## MnSnSe₃ in P2₁/m, monoclinic
ML-r2SCAN+rVV10 results
plasma frequency: 1.8 eV